Machine-learning estimates, not calculations

## low quartz (SiO2), complex of a Cr interstitial and a Li interstitial
estimated HSE06 results
binding energy (positive if they attract) (between neutral defects): 2.16 eV

## monoclinic HfO2 in P21/c, selenium substituting for oxygen next to zirconium replacing a hafnium atom
surrogate HSE06 results
defect-pair binding energy for Se_O(+2) + Zr_Hf(0) → Se_O–Zr_Hf(+2): 0.07 eV

## wurtzite GaN, hafnium atom occupying a gallium site beside iron at a gallium site
ML-estimated HSE06 results
binding energy (positive if they attract) (between neutral defects): 1.14 eV

## SiC, Fe atom at an interstitial site carrying total charge +3, 4H
ML-r2SCAN results
rate-limiting migration barrier: 2.82 eV